Surrogate-model predictions (not first-principles results).

glassy As60Te35Se5 (at.%) was studied in ML-r²SCAN+D3 (remark: a learned potential made the glass), where its formation energy equals 0.12 eV/atom.
Within ML-r²SCAN+D3, glassy Si17Te83 (at.%) (remark: a learned potential made the glass) is found to have a formation energy of 0.07 eV/atom.